## monolayer InSe/graphite interface
ML-r²SCAN+rVV10 results
unrelaxed work of separation: 0.26 J/m²